Surrogate-model predictions

monoclinic ZrO2, Ba_Zr-Sc_Zr complex / ML-predicted HSE06 (remark: shallow levels aren't counted) / transition level above valence band (0/-1): 0.91 eV
zircon, ZrSiO4, K_i defect and one La atom in place of a host Zr atom side by side / ML-estimated HSE06 (remark: shallow levels aren't counted) / transition level above valence band (+1/0): 0.25 eV